Approximate values: calculated results with some random noise added.

Turning to Sn in place of Ge or Si at the interface of Ge on Si0.25Ge0.75(001) (1.59×10¹⁴ per cm²) (remark: the alloy is an ordered stand-in), the approximate r2SCAN segregation energy (from the interior of Ge) amounts to -0.03 eV.
The binding energy (positive if they attract) (Fermi level at mid-gap) that approximate HSE06 assigns to the V$_\text{Ga}$–Ge$_\text{Ga}$ complex in monoclinic gallium sesquioxide (remark: the host may rearrange around v_Ga(-2); v_Ga can rearrange into a lower defect) is about 2.13 eV.
Note that the approximate PBE0 transition level above valence band (-1/-2) for the H$_\text{i}$–V$_\text{O}$ complex in baddeleyite (zirconium(IV) oxide) is 5.7 eV.
The approximate HSE06 prediction for the transition level below conduction band (0/-1) of the Zr$_\text{Al}$–Mg$_\text{Al}$ complex in wurtzite aluminium nitride is about 0.17 eV.
We consider migration of the gallium interstitial in SrTiO$_{3}$ (strontium titanium trioxide) (I4/mcm, tetragonal, triply positive), for which the approximate HSE06 migration barrier (in all three dimensions) is 0.6 eV.
With exchange and correlation described by approximate r2SCAN, the unrelaxed work of separation for SiO$_{2}$ covered by MoZr (remark: a learned potential made the glass) is about 2.4 J/m².
